# A fitted model's guesses (not calculations)

ZrS₃ (zirconium trisulfide) (P2₁/m), As atom occupying a S lattice site, defect formation energy minimized over growth conditions | ML-r2SCAN+rVV10 with HSE06 band edges (remark: further charges may be stable) | defect formation energy with EF halfway between the VBM and CBM: 1.44 eV
Hg₂Mg₃S₂₀Sm₁₀ (Fd3̄m) | ML-r2SCAN | hole effective mass: 1.82 m_e
GaPb–a-Al₂O₃ interface | ML-r2SCAN (remark: a learned potential made the glass) | rigid work of separation: 0.32 J/m²
F-43m CdSe(110) on I-42d AgGaSe2(110) | ML-r2SCAN+rVV10 with HSE06 band edges | valence band offset Ev(CdSe) − Ev(AgGaSe₂): -0.29 eV
BaMgO₄Sn (Imma) | ML-r2SCANh | predicted energy band gap: 3.84 eV
a-ScO₁.₀₉N₀.₂₇–SiGe interface | ML-r2SCAN with hybrid band edges (remark: a learned potential made the glass; this method failed a lab check) | conduction band offset (Sc₁O₁.₀₉N₀.₂₇ relative to SiGe): 1.63 eV
CsCu3Se2 (C2/m), neutral Cu vacancy, Cu-rich | ML-r2SCAN+rVV10 | defect formation energy: -0.43 eV
SnSrTe₂ (Pnma), (101) surface plane | ML-r2SCAN+rVV10 | IP: 4.42 eV
Mo3Co on amorphous Al2O3 with 4.5 O/nm² between them | ML-r2SCAN (remark: a learned potential made the glass) | rigid work of separation: 2.10 J/m²
Br₃Cl₉Fr₄K₂Tl₂ (P1̄) | ML-r2SCAN+rVV10 | hole effective mass: 6.1 m_e
film of trigonal Ag₂F(011̄1) on high-temperature BaSiO₃(001) | ML-r2SCAN+rVV10 with HSE06 band edges (remark: this method failed a lab check) | Schottky barrier height for electrons: 3.36 eV
a-Te-Sb-Se (17 at.% Sb and 7 at.% Se, balance Te) | an ML model of a learned potential | ρ: 5.94 g/cm3